# A fitted model's guesses (not simulated directly)

Ba4CdSn5O15 (space group P4/mmm), (100) surface by ML-r2SCAN → surface energy γ 1.24 J m-2